Within ML-r2SCAN, Co14NiPd (space group Amm2) is found to have a plasma energy ħω_p of 5.7 eV.